Machine-learning estimates

With ML-r²SCAN, we obtain for tetragonal mercury manganese oxide HgMnO2 in P42/nmc, tetragonal a density of 7.8 g/cm³.
Calculations on orthorhombic intermetallic ErNiGa4 in Cmcm, orthorhombic with ML-r²SCAN yield a density of 8.4 g/cm³.
Calculations on monoclinic Ba9Cu8Ge12Te4 in C2/m, monoclinic with ML-r²SCAN yield a density of 6.0 g/cm³.
With ML-r²SCAN, we obtain for orthorhombic actinium hydride AcH2 in Pnma, orthorhombic a density of 7.5 g/cm³.
With ML-r2SCAN+rVV10, we obtain for hexagonal Ni3Ga2GeSe4 in P63/mmc, hexagonal a density of 6.6 g/cm³.
Calculations on tetragonal vanadium niobium antimonide V5NbSb2 in P-4m2, tetragonal with ML-r²SCAN yield a density of 7.9 g/cm³.
Calculations on tetragonal LaHf10Mg3Zr2N13 in I4/m, tetragonal with ML-r²SCAN yield a density of 11 g/cm³.
Calculations on rhombohedral intermetallic LaNi2Ir in R-3m, rhombohedral with ML-r²SCAN yield a density of 11 g/cm³.
With ML-r²SCAN, we obtain for rhombohedral strontium cobalt silicide Sr2Co3Si in R-3m, rhombohedral a density of 5.7 g/cm³.
Calculations on Ga3Bi12SbTe23 in P-4m2 with ML-r2SCAN+rVV10 yield a density of 7.0 g/cm³.
With ML-r2SCAN+U, we obtain for rhombohedral K2Pa3O8(TeO3)2 in R3m, rhombohedral a density of 6.1 g/cm³.
With ML-r2SCAN+rVV10, we obtain for hexagonal Rb4P16Br3ClO24 in P6/mmm, hexagonal a density of 2.9 g/cm³.
With ML-r2SCAN+U, we obtain for hexagonal barium nickel oxide BaNi3O4 in P63mc, hexagonal a density of 5.9 g/cm³.
With ML-r2SCAN+U, we obtain for Mn2AlSbO6 in R32 a density of 5.4 g/cm³.
Calculations on Si5SbTe4 in I4/mmm with ML-r2SCAN+rVV10 yield a density of 5.4 g/cm³.
With ML-r²SCAN, we obtain for tetragonal strontium aluminum boride SrAl4B4 in P42/nmc, tetragonal a density of 3.3 g/cm³.